Estimates for ideal, clean interfaces

When Pnma ZrGe(010) on P42/mnm V8N(100) is calculated with estimated r2SCAN+rVV10, the work of interfacial separation is 3.97 J/m2.